Values estimated by a neural network for real and hypothetical materials (not simulated directly):

amorphous Fe$_{0.87}$B$_{0.09}$P$_{0.04}$
functional: ML-r²SCAN
remark: a learned potential made the glass; the modulus is about 15% above a fully relaxed glass's
elastic modulus (E): 152 GPa

amorphous Hf$_{0.68}$Ta$_{0.18}$Nb$_{0.14}$O$_{2.16}$
functional: ML-r²SCAN+rVV10
remark: a learned potential made the glass
elastic modulus (E): 129 GPa

amorphous Al$_{0.52}$Si$_{0.22}$Ge$_{0.16}$Sr$_{0.1}$O$_{1.64}$
functional: ML-r²SCAN+rVV10
remark: a learned potential made the glass
elastic modulus (E): 93 GPa

amorphous Hf58Se31Mg11 oxide
functional: ML-r²SCAN+rVV10
remark: a learned potential made the glass
elastic modulus (E): 98 GPa